# Values estimated by a neural network for possibly hypothetical materials (not simulated directly)

crystal & method & remark & electron barrier [eV] \\
\hline
monolayer GeS on NbS2 & ML-r2SCAN+rVV10 with HSE06 band edges & this method failed a lab check & 2.21 \\
1L-GeS on a Rh(111) electrode & ML-r2SCAN+rVV10 with HSE06 band edges & this method failed a lab check & 0.89 \\
1L-WSSe (S side down) on a PtTe$_{2}$ electrode & ML-r2SCAN+rVV10 with HSE06 band edges & this method failed a lab check & 0.44 \\
monolayer ZrS2 on IrO2(110) & ML-r2SCAN+rVV10 with HSE06 band edges & this method failed a lab check & 0.86 \\
monolayer HfS2 on RuAl(110) & ML-r2SCAN+rVV10 with HSE06 band edges & this method failed a lab check & 0.46 \\
1L-WS$_{2}$ on an In(101) electrode & ML-r2SCAN+rVV10 with HSE06 band edges & this method failed a lab check & 0.35 \\
1L-SnS on a NbC(100) electrode & ML-r2SCAN+rVV10 with HSE06 band edges & this method failed a lab check & 0.60 \\
1L-Bi$_{2}$Se$_{3}$ on a Bi(01-12) electrode & ML-r2SCAN+rVV10 with HSE06 band edges & this method failed a lab check & -0.75 \\
1L-WSSe (S side down) on a NiSi$_{2}$(111) electrode & ML-r2SCAN+rVV10 with HSE06 band edges & this method failed a lab check & 0.54 \\
1L-MoTe$_{2}$ on a TiSe$_{2}$ electrode & ML-r2SCAN+rVV10 with HSE06 band edges & this method failed a lab check & 1.38 \\
1L-MoSe$_{2}$ on a ZrSiSe electrode & ML-r2SCAN+rVV10 with HSE06 band edges & this method failed a lab check & 1.19 \\
1L-GaTe on a Mg(0001) electrode & ML-r2SCAN+rVV10 with HSE06 band edges & this method failed a lab check & 0.44 \\